Estimated by a model fitted to DFT

InGaZnO4 (IGZO) [P2/m], N_O–Be_Ga center, ordered alloy structure | ML-estimated HSE | binding energy (positive if they attract) (Be_Ga(-1) + N_O(+4) → Be_Ga–N_O(+3)) 2.59 eV
3C-silicon carbide [F-43m], Si_i–Li_i center | ML-HSE | binding energy (positive if they attract) (Li_i(+1) + Si_i(0) → Li_i–Si_i(+1)) 0.8 eV
HfO2 [Pca21], S on O's site next to Ta on Hf's site | surrogate HSE | binding energy (positive if they attract) (between neutral defects) 0.48 eV
MgO (magnesium oxide), Br_O–Al_Mg center | estimated HSE | binding energy (positive if they attract) (Fermi level at mid-gap) -0.24 eV
low quartz (silica), H_i–Br_O center | ML-estimated HSE | binding energy (positive if they attract) (between neutral defects) 3.87 eV
tungstenite (tungsten disulfide) [P63/mmc], Y_W–Ta_W center | surrogate HSE | binding energy (positive if they attract) (Ta_W(-1) + Y_W(-2) → Ta_W–Y_W(-3)) -1.01 eV
Ge (germanium), Li_i–K_i center | ML-estimated HSE | binding energy (positive if they attract) (K_i(+1) + Li_i(+1) → K_i–Li_i(+2)) -0.16 eV
CdTe (cadmium telluride), Zn_Cd–Ti_Cd center | ML-HSE | binding energy (positive if they attract) (Fermi level at mid-gap) 0.05 eV
diamond cubic Si [Fd-3m], interstitial K next to interstitial K | estimated HSE | binding energy (positive if they attract) (K_i(+1) + K_i(+1) → K_i–K_i(+2)) -0.25 eV
2H-tungsten diselenide [P63/mmc], Cl_Se–C_W center | ML-estimated HSE | binding energy (positive if they attract) (Fermi level at the conduction band's bottom) 1.24 eV
zinc-blende GeSi, Mn_i–Cr_i center, ordered alloy structure | estimated HSE | binding energy (positive if they attract) (between neutral defects) 0.83 eV
AlN (aluminum nitride), Na_i–Y_Al center | ML-HSE | binding energy (positive if they attract) (Y_Al(0) + Na_i(+1) → Y_Al–Na_i(+1)) 0.19 eV
β-gallium oxide [C2/m], Mn_i–Ga_i center | surrogate HSE | binding energy (positive if they attract) (Fermi level at mid-gap) -1.27 eV
HfZrO4 (HZO) [Pc], Cr_i–Be_Zr center, ordered alloy structure | ML-HSE | binding energy (positive if they attract) (Be_Zr(-2) + Cr_i(+2) → Be_Zr–Cr_i(0)) 2.31 eV
wurtzite beryllium oxide, Si_Be–Ga_Be center | ML-HSE | binding energy (positive if they attract) (between neutral defects) 0.98 eV
alpha-alumina, Ni_i–Y_Al center | surrogate HSE | binding energy (positive if they attract) (Fermi level at mid-gap) 0.21 eV